Estimates for ideal, clean interfaces

formula, theory, remark, work of separation W_sep [J/m^2]
S-ended 211 MAX-type Ti2SC(0001)–Sr(001) interface, surrogate r2SCAN+rVV10, "this method has passed no lab check, and failed one on pairs that react", 2.3
tetragonal ThOTe(001) deposited on trigonal BaMg2Sb2(0001), surrogate r2SCAN+rVV10, -, 0.4